Please note that all values here are machine-learned estimates of the indicated method's results, not actual calculations or measurements. Some random noise has been added.

The ML-HSE06 binding energy (separated minus paired, all defects neutral) for interstitial Mn immediately neighbouring an interstitial S atom in SiGe, ordered as zinc blende (the real alloy is random) is about 1.00 eV.
Property: segregation energy (minimum dopant energy over interface sites minus its energy within the semiconductor); system: PdGe (MnP type) on Ge(111) with Ni at an interstitial site at the interface (remark: an idealized interface); ML-r2SCAN value: about -1.59 eV.
For the dopant-decorated vacancy S2NV in Ge (Fd-3m) (remark: all defects neutral), the ML-HSE06 overall binding energy is 6.09 eV.
Checked the ML-r2SCAN+rVV10 relaxed separation work for Ag(111) in contact with X1 oxyorthosilicate-type La2SiO5(-101) across an interface containing 8.3 S atoms per square nanometre (remark: this method failed a lab check: a work of adhesion's change between two substrates) and got 0.57 J/m2.
With exchange and correlation described by ML-r2SCAN, the segregation energy (final minus initial energy as the dopant leaves the semiconductor interior for the best interface site) for Ga substituting for Si at the interface of Pd on Si(111) (remark: an idealized interface) is -1.2 eV.
Using ML-r2SCAN, we find that the interfacial segregation energy for interstitial vanadium at the junction of amorphous Al0.7Ca0.3O1.35 and SiGe3(001) (remark: an idealized interface; a learned potential made the glass) is -2.9 eV.
This section concerns TiO2 (P42/mnm) containing a single vanadium interstitial and a single Cr interstitial as nearest neighbours (remark: all defects neutral), whose defect-defect binding energy in ML-HSE06 is 0.0 eV.
Question: For the Ti2Cu3/Si(001) heterointerface hosting the Sn-on-Si substitution (remark: an idealized interface), what is the bulk-to-interface transfer energy (dopant energy at the best interface site minus that in the semiconductor) in ML-r2SCAN? Answer: -0.4 eV.
Result for the defect in silicon made by adding an interstitial Ni atom to a monovacancy with three Be substituted in its first shell, ML-HSE06 level, trapping energy (energy released when the neutral cluster binds one more neutral interstitial): 1.7 eV.
With exchange and correlation described by ML-HSE06, the neutral complex binding energy for the nearest-neighbour configuration of Sc on a host lattice site and substitutional Y on the Si site in Si is 2.5 eV.
The short answer is that the ML-HSE06 incremental binding energy (separate cluster and interstitial minus the combined complex, all neutral) for the defect in silicon made by adding interstitial O to the vacancy-dopant cluster As3V is 1.3 eV.
Modelling Au occupying one Zn site and a single Br atom replacing Te in adjacent positions in the zinc-blende ZnTe lattice with ML-HSE06, one finds that the complex binding energy (sum of the two neutral formation energies minus that of the neutral pair) is 2.2 eV.
The ML-HSE06 data give the pair stabilization energy (energy saved by combining two neutral defects into a neutral complex) for substitutional Y on the Ge site directly beside one Se atom in place of a host Ge atom in Ge as about 2.6 eV.
Checked the ML-HSE06 binding energy (energy released when two neutral defects form a neutral pair) for one C atom in place of a host Ge atom next to an interstitial Ru atom in Ge and got about 0.9 eV.
In the ML-r2SCAN description of a film of W(110) on Ta-ended tungsten carbide-type TaN(0001) with a sheet density of 7.2e14 Mn atoms per cm² at the interface (remark: not checked against measurements), the interfacial work of separation is 4.6 J/m².
